Q: What does ML-r2SCAN give for BaMgN<sub>2</sub>Ga<sub>2</sub> in P-3m1?
A: The ρ × λ (worst axis) is 109 ×10⁻¹⁶ Ω m².

Task: estimate the ML-r2SCAN result for K3OsNb2O9 in Cmcm (at 300 K).
Answer: median relaxation time τ of the heat carriers 4 ps